# Learned estimates of DFT results

When BaSrLaCu3Sn [P-4m2] is calculated with ML-r2SCAN, the plasmonic quality −ε1/ε2 at 633 nm is 0.2. We ran ML-r2SCAN on MgGaIr2 [P4/mmm] and found that its plasmonic quality −ε1/ε2 at 633 nm is 0.0. When Ho4PdZn12 [Im-3m] is calculated with ML-r2SCAN, the plasmonic quality −ε1/ε2 at 633 nm is 0.6. We ran ML-r2SCAN on ScMo2B4P [P-6m2] and found that its plasmonic quality −ε1/ε2 at 633 nm is 0.0.